- intermetallic ThCu₄BiPd₁₈ (space group #6): ML-r²SCAN interband contribution to ε2 at 1.25 eV 35.3
- intermetallic Ir₄WAl₅ (space group #123): ML-r²SCAN average sound velocity 3.53 km s⁻¹
- intermetallic Ni₂RhAl₃ (space group #123): ML-r²SCAN Re εr at 633 nm wavelength -2.6
- Ca₂ZnZrS₅ (calcium zinc zirconium sulfide) (space group #36): ML-r²SCAN minimum lattice thermal conductivity 0.778 W/(m K)
- LiErBr₄ (lithium erbium bromide) (space group #10): ML-HSE06 (remark: 4f levels left out) predicted Eg (with SOC) 4.46 eV
- Bi₂CaCoO₁₂Y₄ (space group #11): ML-r²SCAN+U elastic stiffness C33 201 GPa
- C₁₆H₂₂O₁₄S₄Pr₂ (space group #2): ML-r²SCAN+rVV10 (remark: 4f levels left out) rate of change of the band gap with pressure -37 meV/GPa
- CoLu₂AuN (cobalt lutetium gold nitride) (space group #123): ML-r²SCAN interband contribution to ε2 at 0.75 eV 27.5
- ScAg8 (space group I4/mmm): ML-r²SCAN unscreened intraband plasma energy 5.06 eV
- Sr2GeSiN4 (space group I-4), Al on Ge's site: ML-HSE06 (remark: further charges may be stable) trap depth Ec − Et (0/-) 3.96 eV
- Ga₇Ge₂Ir₄PSn₈ (space group #187): ML-r²SCAN ratio of absorption cross-section to particle volume for a small sphere suspended in water at wavelengths of 700 to 1350 nm 3.60 μm²/μm³
- Au2CdO4 (space group I41/a): ML-r²SCAN ν of the strongest IR band 654 1/cm